Estimates, from a fitted model

For each compound: ML-estimated melting temperature T_m [K]; ML-estimated Debye temperature Θ_D [K]; ML-estimated Young's modulus [GPa]; ML-estimated thermal conductivity [W/(m K)]
In4COF6 = 950 239 55 1.6
AlCdPSe = 1600 288 79 6.4
Fe7Ge3 = 1300 365 143 9
AlSi = 960 504 117 23
NaCuCl3 [P21/c, No. 14] = 610 197 21.1 0.9
AgSb(PS3)2 [R-3] = 800 216 36.7 1.0
KRbO = 900 218 29.4 1.5
BaF6Mo = 980 273 54 1.7